Estimates, from a fitted model

ML-estimated room-temperature thermal conductivity [W/(cm K)]:
Sr$_{3}$In$_{0.03}$Ga$_{0.97}$Sb$_{3}$ (P2$_{1}$/c), 0.011
LiBiTi2O6, 0.018
CrGeSe$_{3}$, 0.028
Nb$_{2}$Cs$_{5}$S$_{4}$I$_{9}$ (Immm), 0.0043
CoInHo$_{3}$Se$_{7}$, 0.009
ZnGeP1.4As0.6, 0.12
PdCu$_{2}$Fe$_{2}$BaSe$_{6}$, 0.012
AgLaTe$_{2}$, 0.009
MgSnAs2, 0.056
GaRbO$_{2}$, 0.042
Ag3NbS3.9Se0.1, 0.009
Bi$_{2}$K$_{3}$I$_{6}$Cl$_{3}$, 0.0028
Si3AsP2, 0.15
Ag$_{5}$RbTe$_{3}$, 0.0019
NbYb$_{3}$O$_{7}$, 0.016
SnNa$_{3}$I$_{4}$Br$_{3}$, 0.0045
Li$_{3}$NbS$_{2.97}$O$_{1.03}$, 0.020
BiNaSeO, 0.009
MoNa$_{2}$Se$_{4}$, 0.011
MoN$_{0.196}$P$_{0.784}$, 0.26
GaNb2Te4, 0.015
PbSnO$_{2}$, 0.030
GeSb$_{4}$Ir$_{3}$S$_{13}$, 0.019
Zn$_{4}$TeS$_{7}$, 0.013
SnLa$_{2}$O$_{5}$, 0.033
Ca3GaSb3, 0.015
AgTl$_{2}$Br$_{2.25}$I$_{0.75}$, 0.0020
Bi2Al4Se9, 0.009
GaNaS$_{2}$, 0.035
Co0.3CuSn1.7S4, 0.012
SrSbPd, 0.20
GaMg$_{3}$Sb$_{3}$, 0.023